A fitted model's guesses for known or invented materials (not simulated directly).

With ML-DFT-r2SCAN, we obtain for SiIrAl₂ (No. 225) a magnetisation of 0.028 T.
With ML-r2SCAN+U, we obtain for CuFeLu₂O₆ (No. 12) a magnetisation of 0.090 T.
Calculations on Ge₂CrTe₄ (No. 164) with ML-r2SCAN+rVV10 yield a magnetisation of 0.168 T.
With ML-DFT-r2SCAN, we obtain for LiEuB3Se6 (P-1) a magnetisation of 0.336 T.
With ML-DFT-r2SCAN, we obtain for NiRh₃Al₅O (No. 119) a magnetisation of 0.027 T.
Calculations on CaMn₃O₄ (No. 215) with ML-r2SCAN+U yield a magnetisation of 0.002 T.
With ML-DFT-r2SCAN, we obtain for VCo₄Cr₃ (No. 123) a magnetisation of 1.266 T.
Calculations on CaCr₂Te₂Se₂ (No. 164) with ML-DFT-r2SCAN yield a magnetisation of 0.388 T.
Calculations on TiMnSb₂ (No. 21) with ML-DFT-r2SCAN yield a magnetisation of 0.431 T.
Calculations on Mg₂Ir₆N (No. 225) with ML-DFT-r2SCAN yield a magnetisation of 0.028 T.
With ML-DFT-r2SCAN, we obtain for Mo₃W₂O₈ (No. 212) a magnetisation of 0.003 T.
Calculations on ZnMn2Mo3O12 (P2/c) with ML-r2SCAN+U yield a magnetisation of 0.000 T.